Estimates, from a fitted model

# ML-estimated melting temperature T_m [kelvin]; ML-estimated Debye temperature [kelvin]
dipotassium diselenide (KSe) is 876 188
SnY$_2$ (P6$_3$/mmc, no. 194) is 2156 279
Ce3BiBr12 is 876 150
Sr$_3$S$_2$F$_{14}$ is 665 275
OsEuCl$_6$ is 693 163
SbBr5 is 317 107
CuMn$_2$ (I4/mmm, no. 139) is 1328 398
Yb$_2$S$_3$O$_{12}$ is 1088 327
KHCl$_2$ is 486 229
BeScCl$_5$ is 683 226
chlorine monofluoride (ClF) is 176 167
Cu$_4$CeLi is 1013 252
PbNa$_8$O$_6$ is 1230 405
Al$_2$HF$_7$ is 720 528
Cd$_{7.5}$As$_{3.2}$P$_{0.8}$Cl$_6$ is 882 184
Ir$_{0.7}$Ta$_{0.3}$ is 2838 371